Predictions of a model fitted to DFT for possibly hypothetical materials:

When Ge4As2Te7(0001) [R-3m] on Pr(0001) [P63/mmc] is calculated with ML-r2SCAN+rVV10 (remark: this method failed a lab check), the ideal work of separation is 1.97 J/m².

When AlInAs2(001) [P-4m2] [zincblende (100)] on Cu2SiSe3(010) [Cc] is calculated with ML-r2SCAN+rVV10 (remark: this method failed a lab check), the ideal work of separation is 0.68 J/m².